Estimated by a model fitted to DFT

orthorhombic Nb3B4(001) with an α-V3S(110) overlayer was studied in surrogate r2SCAN+rVV10, where its ideal work of separation equals 4.88 J m⁻². orthorhombic K2PtS2(001) with a body-centered cubic Mo(110) overlayer was studied in surrogate r2SCAN+rVV10 (remark: this method failed a lab check: work of separation), where its ideal work of separation equals 0.38 J m⁻². NaCl-type ThSe(100) with a pyrite-type PdAs2(110) overlayer was studied in surrogate r2SCAN+rVV10, where its ideal work of separation equals 1.86 J m⁻². Fm-3m Pd(100) on P-3m1 SiTe2(0001) was studied in surrogate r2SCAN+rVV10, where its ideal work of separation equals 2.35 J m⁻². Within surrogate r2SCAN+rVV10, hexagonal VB2(10-11) with an α-Co2Si(001) overlayer is found to have an ideal work of separation of 3.67 J m⁻². Fm-3m Rb2Se(110) on F-43m ZnS(110) was studied in surrogate r2SCAN+rVV10, where its ideal work of separation equals 0.6 J m⁻². Within surrogate r2SCAN+rVV10, rhombohedral RbNdS2(10-11) with a CrSi2-type NbGe2(10-10) overlayer (remark: this method failed a lab check: work of separation) is found to have an ideal work of separation of 0.83 J m⁻². tetragonal Cu2S(101) with a cubic TaIr3(100) overlayer was studied in surrogate r2SCAN+rVV10 (remark: this method failed a lab check: work of separation), where its ideal work of separation equals 3.32 J m⁻². cubic ScSe(100) with a hexagonal Mg(0001) overlayer was studied in surrogate r2SCAN+rVV10, where its ideal work of separation equals 0.76 J m⁻². Within surrogate r2SCAN+rVV10, Zn(0001)/LaInO3(100) (remark: this method failed a lab check: a work of adhesion's change between two substrates) is found to have an ideal work of separation of 1.06 J m⁻². Within surrogate r2SCAN+rVV10, Pm-3m TbZn(100) on I4/m Hf5Te4(110) is found to have an ideal work of separation of 1.92 J m⁻². P4/nmm NdOBr(001) on Fm-3m NaH(100) was studied in surrogate r2SCAN+rVV10, where its ideal work of separation equals 0.16 J m⁻². Within surrogate r2SCAN+rVV10, cubic LaPd3(111) with a cubic V3Sb(100) overlayer is found to have an ideal work of separation of 2.85 J m⁻². Within surrogate r2SCAN+rVV10, P42/mnm MgTa2O6(100) on Fm-3m Rb2O(100) is found to have an ideal work of separation of 0.58 J m⁻². monoclinic HfTe3(001) with a hexagonal Mg(10-11) overlayer was studied in surrogate r2SCAN+rVV10, where its ideal work of separation equals 0.92 J m⁻². cubic LaZn(100) with an α-Ti3SiC2(0001) overlayer was studied in surrogate r2SCAN+rVV10, where its ideal work of separation equals 3.13 J m⁻². Within surrogate r2SCAN+rVV10, P42/mnm V8N(100) on P63/mcm Ti5Si3(10-10) is found to have an ideal work of separation of 5.35 J m⁻². Cmcm NbB(111) on Pnma PtGe(011) was studied in surrogate r2SCAN+rVV10, where its ideal work of separation equals 3.04 J m⁻². cubic SiC2N4(110) with a tetragonal PdS(110) overlayer was studied in surrogate r2SCAN+rVV10, where its ideal work of separation equals 1.11 J m⁻². Within surrogate r2SCAN+rVV10, scheelite ZrGeO4(001) with a t-ZrO2(100) overlayer is found to have an ideal work of separation of 1.2 J m⁻². Within surrogate r2SCAN+rVV10, cubic RbH(100) with a matlockite-type BaHCl(101) overlayer is found to have an ideal work of separation of 0.27 J m⁻². Within surrogate r2SCAN+rVV10, Ir(001)/MoN(0001) (remark: this method has passed no lab check, and failed one on pairs that react) is found to have an ideal work of separation of 3.97 J m⁻². half-Heusler YPtSb(110) with an orthorhombic YSi(111) overlayer was studied in surrogate r2SCAN+rVV10 (remark: this method failed a lab check: work of separation), where its ideal work of separation equals 1.85 J m⁻². Within surrogate r2SCAN+rVV10, Rh(111)/YAlO3(010) (remark: this method failed a lab check: a work of adhesion's change between two substrates) is found to have an ideal work of separation of 2.26 J m⁻².